Machine-learning estimates, not calculations

Formula	Method	Remark	Work of separation [J/m^2]
tetragonal IrO2(100) grown on tetragonal Nb3B2(111)	ML-estimated r2SCAN+rVV10	-	4.99
cubic PaN(111) grown on cubic LaPb3(100)	ML-estimated r2SCAN+rVV10	-	2.17
cubic Nb3Au(111) grown on orthorhombic PdGe(111)	ML-estimated r2SCAN+rVV10	-	3.51
orthorhombic Ti2Se(010) grown on trigonal ZrTe2(0001)	ML-estimated r2SCAN+rVV10	-	1.22
tetragonal Ti5Te4(100) grown on tetragonal Ti4O5(101)	ML-estimated r2SCAN+rVV10	-	1.37
cubic V(110) grown on cubic ZnGa2O4(110)	ML-estimated r2SCAN+rVV10	this method failed a lab check: work of separation	3.51
tetragonal TaO2(100) grown on cubic Ca3BiN(110)	ML-estimated r2SCAN+rVV10	this method failed a lab check: work of separation	1.06
cubic LiZnP(110) grown on cubic BP(110)	ML-estimated r2SCAN+rVV10	-	0.99
cubic ZrIr3(100) grown on orthorhombic Ir3Si4(100)	ML-estimated r2SCAN+rVV10	-	5.56
monoclinic Pt3Si(10-1) grown on rhombohedral NaInSe2(10-14)	ML-estimated r2SCAN+rVV10	this method failed a lab check: work of separation	1.03
cubic Na3OCl(100) grown on orthorhombic Ba5Sb4(201)	ML-estimated r2SCAN+rVV10	-	0.99
P-31m SrSb2O6(10-12) on F-43m BeSe(110)	ML-estimated r2SCAN+rVV10	-	1.3